Estimates, from a fitted model

# ML-estimated band gap [eV]; ML-estimated electronic permittivity; ML-estimated melting point T_m [kelvin]; ML-estimated mean atomic volume [Å³ per atom]; ML-estimated indentation hardness [HV]
Cs$_{4}$FeBr$_{6}$ (cesium iron bromide) 3.2 2.85 780 39 61
Mg$_{2}$Ti$_{0.1}$Si$_{0.9}$O$_{4}$ 5.6 2.79 2000 10.3 1079
P2$_{1}$3 RuSi$_{0.48}$Ge$_{0.52}$ 0.18 29.8 1900 13.5 1125
CsGdSn$_{2}$S$_{6}$ (cesium gadolinium tin sulfide) 2.2 5.4 1200 28 202
WSe$_{1.11}$S$_{0.89}$ 1.8 11.9 1600 19.1 510
Cu$_{2}$ZnEuSe$_{4}$ (copper zinc europium selenide) 1.3 9.5 1200 22 203
Y$_{3}$Se$_{2}$NO 2.5 5.8 2000 20 559
KSrC$_{0.7}$Si$_{0.3}$O$_{3}$F 6.5 2.42 1400 15.8 305